Approximate values from a learned model for known or invented materials

With ML-DFT-r2SCAN, we obtain for Cs1 F6 Li2 (space group P42/mnm) an electron mass (along c) of 9 m_e.
Calculations on Ge1 Ni1 O6 Sc2 (space group R3) with ML-r2SCAN+U yield an electron mass (along c) of 10 m_e.